Estimates from a network trained on simulations for known or invented materials

Calculations on S_i diffusion in CaS6V3 (Fm-3m) (path: the easiest) with ML-HSE06 on a learned potential's paths yield a migration energy of 0.4 eV.
Calculations on V migration by the vacancy mechanism in V2PCl3F6 (Cmcm) (charge: 2, path: the easiest) with ML-HSE06 on a learned potential's paths yield a migration energy of 1.5 eV.
Calculations on Cu diffusion via vacancies in Al2CuS4 (Fd-3m) (ion charge: 2, path: the easiest) with ML-r2SCAN on a learned potential's paths yield a migration energy of 0.8 eV.
Calculations on Y diffusion via vacancies in Cl6CsIn2Y (R3) (ion charge: 1, path: the easiest) with ML-HSE06 on a learned potential's paths yield a migration energy of 1.3 eV.
Calculations on Cd_i diffusion in Al2As4CdGe (I-42m) (ion charge: 2, path: the easiest) with ML-HSE06 on a learned potential's paths yield a migration energy of 0.4 eV.
With ML-r2SCAN on a learned potential's paths, we obtain for B_i diffusion in As4B3In (P-43m) (ion charge: 3, path: the easiest) a migration energy of 0.9 eV.
With ML-r2SCAN+U on a learned potential's paths, we obtain for Mo migration by the interstitial mechanism in TlCrMo2O8 (Pnma) (charge: 2, path: the easiest) a migration energy of 1.4 eV.
With ML-r2SCAN+rVV10 on a learned potential's paths, we obtain for S diffusion via vacancies in LuS2 (P4/nmm) (path: the easiest) a migration energy of 0.6 eV.
With ML-r2SCAN on a learned potential's paths, we obtain for N_i diffusion in InN2Th2 (I4/mmm) (path: the easiest) a migration energy of 0.6 eV.
With ML-HSE06 on a learned potential's paths, we obtain for K migration by the vacancy mechanism in KZnAs (P-6m2) (charge: 2, path: the easiest) a migration energy of 0.5 eV.
Calculations on Cu_i diffusion in Cu2S2Sn (P-1) (ion charge: 2, path: the easiest) with ML-HSE06 on a learned potential's paths yield a migration energy of 0.3 eV.
With ML-r2SCAN on a learned potential's paths, we obtain for O diffusion via vacancies in cadmium titanium oxide (R-3) (ion charge: -2, path: the easiest) a migration energy of 0.8 eV.
With ML-r2SCAN on a learned potential's paths, we obtain for F_i diffusion in B3Ba5FO9 (Cm) (ion charge: -1, path: the easiest) a migration energy of 0.2 eV.
With ML-r2SCAN on a learned potential's paths, we obtain for W migration by the vacancy mechanism in WRe3C2 (P-3m1) (path: the easiest) a migration energy of 3.9 eV.
Calculations on La diffusion via vacancies in La2O13Ti6 (C2/m) (ion charge: 2, path: the easiest) with ML-r2SCAN+U on a learned potential's paths yield a migration energy of 3.1 eV.
Calculations on La diffusion via vacancies in lanthanum orthoarsenate (I41/amd) (ion charge: 3, path: the easiest) with ML-HSE06 on a learned potential's paths yield a migration energy of 2.0 eV.
With ML-r2SCAN on a learned potential's paths, we obtain for Zn migration by the interstitial mechanism in Zn2GeTiN4 (I-4) (charge: 2, path: the easiest) a migration energy of 0.5 eV.
Calculations on B diffusion via vacancies in B6CoGa5O18 (P-3) (ion charge: 1, path: the easiest) with ML-r2SCAN on a learned potential's paths yield a migration energy of 2.8 eV.
Calculations on Pb_i diffusion in O8Pb2Sn3 (C2/m) (ion charge: 2, path: the easiest) with ML-HSE06 on a learned potential's paths yield a migration energy of 0.4 eV.
With ML-r2SCAN on a learned potential's paths, we obtain for N migration by the interstitial mechanism in Y3MgTi4N6 (C2/m) (path: the easiest) a migration energy of 1.7 eV.
With ML-HSE06 on a learned potential's paths, we obtain for Sb migration by the vacancy mechanism in Sb2S3 (R-3m) (charge: 3, path: the easiest) a migration energy of 0.8 eV.
Calculations on O_i diffusion in BiORa3 (Pm-3m) (path: the easiest) with ML-r2SCAN+rVV10 on a learned potential's paths yield a migration energy of 0.6 eV.
With ML-HSE06 on a learned potential's paths, we obtain for Na_i diffusion in AlAs2NaRb2 (Ibam) (ion charge: 3, path: the easiest) a migration energy of 0.3 eV.
With ML-r2SCAN on a learned potential's paths, we obtain for O diffusion via vacancies in scandium orthovanadate (I41/a) (ion charge: -2, path: the easiest) a migration energy of 0.6 eV.
With ML-r2SCAN on a learned potential's paths, we obtain for Pb diffusion via vacancies in ordered PbZr0.5Hf0.5O3 (I4mm) (ion charge: 2, path: the easiest) a migration energy of 2.8 eV.
With ML-r2SCAN on a learned potential's paths, we obtain for Se diffusion via vacancies in Se8Ta5 (P-3m1) (path: the easiest) a migration energy of 2.1 eV.
Calculations on W_i diffusion in C3Sc2W (C2/m) (path: the easiest) with ML-r2SCAN on a learned potential's paths yield a migration energy of 1.2 eV.
Calculations on Ba migration by the vacancy mechanism in BaRhGa4 (Pmma) (path: the easiest) with ML-r2SCAN on a learned potential's paths yield a migration energy of 1.2 eV.
Calculations on Nb diffusion via vacancies in GeNb5 (Cmmm) (path: the easiest) with ML-r2SCAN on a learned potential's paths yield a migration energy of 0.7 eV.
Calculations on Sr diffusion via vacancies in As2O25Se4Sr3Ta4 (P1) (ion charge: 2, path: the easiest) with ML-r2SCAN on a learned potential's paths yield a migration energy of 2.0 eV.
With ML-HSE06 on a learned potential's paths, we obtain for S diffusion via vacancies in AgNbS4 (P1) (ion charge: -2, path: the easiest) a migration energy of 0.7 eV.
With ML-r2SCAN on a learned potential's paths, we obtain for Pd migration by the interstitial mechanism in MoPd2Zn (P4/mmm) (path: the easiest) a migration energy of 0.3 eV.